Estimated by a model fitted to DFT

According to surrogate HSE06, a single Cl interstitial adjacent to substitutional As on the N site in wurtzite GaN has an energy lowering upon pairing, As_N(0) + Cl_i(+1) → As_N–Cl_i(+1) of 0.29 eV.

According to estimated HSE06, a niobium atom occupying a boron site paired with zirconium on the boron site in cubic BN has a defect-pair binding energy for Nb_B(-1) + Zr_B(-1) → Nb_B–Zr_B(-2) of 1.92 eV.

At the ML-predicted HSE06 level, one H atom in an interstitial position with a single Cl interstitial as its nearest neighbour in c-Si shows a charge-neutral pair binding energy of 2.15 eV.

According to ML-predicted HSE06, an oxygen atom at an interstitial site beside a Cd_Hf substitution in monoclinic HfO2 (P21/c) has a binding energy in the neutral charge state of 1.38 eV.

According to ML-estimated HSE06, the Mo_Zn-V_S pair in cubic ZnS has a fixed-charge binding energy for Mo_Zn(0) + v_S(-1) → Mo_Zn–v_S(-1) of 1.6 eV.

At the surrogate HSE06 level, substitutional Ga on the Si site adjacent to one Ga atom in place of a host O atom in α-quartz SiO2 (P3221) shows a neutral-state association energy of 4.71 eV.

At the estimated HSE06 level, a complex of aluminum replacing a zinc atom and zirconium substituting for gallium in InGaZnO4 (P2/m) (an ordered alloy) shows a binding energy associated with Al_Zn(+1) + Zr_Ga(+1) → Al_Zn–Zr_Ga(+2) of -0.23 eV.

According to surrogate HSE06, La occupying one Zr site immediately neighbouring the O_i defect in monoclinic ZrO2 has a fixed-charge binding energy (q = -1) of 0.49 eV.